Zr2TiPd4As4 (space group Pm) by ML-r2SCAN -> second-order elastic constant C33 234 GPa
OsSeS (space group P2_1/c, No. 14) by ML-r2SCAN -> second-order elastic constant C33 380 GPa
RbHoO2 (space group I4_1/amd, No. 141) by ML-r2SCAN -> second-order elastic constant C33 150 GPa
V4AuGaC2 (space group P-6m2, No. 187) by ML-r2SCAN -> second-order elastic constant C33 337 GPa
Ca5CrO6 (space group I-42m, No. 121) by ML-r2SCAN -> second-order elastic constant C33 199 GPa
Li2PtO2 (space group Immm, No. 71) by ML-r2SCAN -> second-order elastic constant C33 175 GPa
CaCo3Ge2F14 (space group Cmmm) by ML-r2SCAN+U -> second-order elastic constant C33 140 GPa
C14H24AuKAs2O6S2 (space group P-1, No. 2) by ML-r2SCAN+rVV10 -> second-order elastic constant C33 20 GPa
ScFe2P (space group Cmcm) by ML-r2SCAN -> second-order elastic constant C33 239 GPa
PdFeP8 (space group P-31c) by ML-r2SCAN -> second-order elastic constant C33 281 GPa
CaMg8Zn15S24 (space group P1, No. 1) by ML-r2SCAN+rVV10 -> second-order elastic constant C33 107 GPa
Pd5Rh3 (space group I-4m2, No. 119) by ML-r2SCAN -> second-order elastic constant C33 275 GPa